Predictions of a model fitted to DFT for known or invented materials (not first-principles results):

Q: What does ML-r2SCAN+rVV10 with HSE06 band edges give for an AgGaS₂ (101)/RbCaF₃ (110) junction?
A: The VBO (AgGaS₂ relative to RbCaF₃) is 4.22 eV.